compound  system  theory  remark  result
fcc Cu  niobium dissolved at low concentration  ML-DFT (r2SCAN)  -  solution energy E_sol (elemental solute reference) 1.32 eV
ML MoSi₂N₄/Pd(110)  -  ML-r2SCAN+rVV10 with HSE06 band edges  this method failed a lab check  n-type Schottky barrier 0.45 eV